We used a machine-learned model to estimate what the named method would give for every value below; these are not calculations or measurements. Some random noise has been added.

For V3Ge on Si(100) with bismuth at a site normally held by Si at the interface (remark: an idealized interface), we find the surrogate DFT (r2SCAN) segregation energy (final minus initial energy as the dopant leaves the semiconductor interior for the best interface site) to be -1.3 eV.
Using surrogate r²SCAN+rVV10, we find that the impurity-modified work of separation for Sn(100) on δ-MoN-structured MoN(0001) with boron impurities at 3.5e14 cm⁻² trapped beneath the film (remark: this method has passed no lab check, and failed one on pairs that react) is 1.2 J m⁻².
For iron at an interstitial site sitting between the a-HfTiO4 film and the Si(100) surface (remark: an idealized interface; a learned potential made the glass), the bulk-to-interface transfer energy (dopant energy at the best interface site minus that in the semiconductor) expected from surrogate DFT (r2SCAN) is about -0.20 eV.
For W(110) on B-type pentoxide-structured Nb2O5(111) with nitrogen at 13.9 atoms per nm² between them (remark: this method failed a lab check: a work of adhesion's change between two substrates), we find the surrogate r²SCAN+rVV10 relaxed adhesion energy (work per area to split the interface, minimized over which surface keeps the impurity) to be about 0.32 J m⁻².
With exchange and correlation described by surrogate DFT (r2SCAN), the energy of segregation (dopant at the optimal interface site minus dopant in the semiconductor) for a substitutional phosphorus atom at the HfB2 (AlB2 type)/Si(100) interface (remark: an idealized interface) is about -1.2 eV.
Surrogate r²SCAN+rVV10 puts the film-substrate work of separation (including relaxation, with the impurity remaining on the surface where it is more stable) for the CoAl(110)/ZrO2(-111) (baddeleyite type) stack with 1.3e15 atoms/cm² of aluminum between the layers (remark: this method failed a lab check: a work of adhesion's change between two substrates) at 1.1 J m⁻².
As for aluminum substituting for Si in the interfacial region of Tm (hcp)/SiGe(110) (remark: an idealized interface), the segregation energy (energy change on moving the dopant from inside the semiconductor to its most stable interface site) with surrogate DFT (r2SCAN) comes out at -0.87 eV.
The surrogate DFT (r2SCAN) number for the relaxed work of separation of X2 oxyorthosilicate-structured Y2SiO5(-111) coated with W(110), with 0.55 ML of aluminum at the boundary (remark: not checked against measurements) is 1.74 J m⁻².
Density functional theory with surrogate r²SCAN+rVV10 puts the work of separation for RuAl(110) on WC-terminated ζ-Fe2N-structured W2C(110) with silicon at a coverage of 1/2 ML between them (remark: this method has passed no lab check, and failed one on pairs that react) at 3.72 J m⁻².
For reference, the surrogate DFT (r2SCAN) relaxed adhesion energy (work per area to split the interface, minimized over which surface keeps the impurity) for RuAl(110) on orthorhombic perovskite-structured LaScO3(001) with a sheet density of 1.1e15 nitrogen atoms per cm² between them (remark: not checked against measurements) is 1.3 J m⁻².
The interfacial work of separation for an interface holding chlorine at 0.45 monolayer coverage between Ir(111) and ruthenium diboride-structured RuB2(110) (remark: not checked against measurements), according to surrogate DFT (r2SCAN), is about 0.1 J m⁻².
For the complex binding energy for neutral pair from neutral constituents (isolated defects minus complex) of the antimony-zinc pair (Sb_{O}–Zn_{i}) in bixbyite diindium trioxide (Ia-3), surrogate hybrid DFT (HSE06) yields about 0.68 eV.
Estimated segregation energy (dopant energy at the best interface site minus that inside the semiconductor) for Pt (fcc) on Ge(100) with the Be_Ge substitutional defect at the interface (remark: an idealized interface) (surrogate DFT (r2SCAN)): -0.96 eV.
For Sc on Si's site next to interstitial Cl in diamond cubic Si (Fd-3m), the binding energy (positive if they attract) (between neutral defects) expected from surrogate hybrid DFT (HSE06) is 2.7 eV.
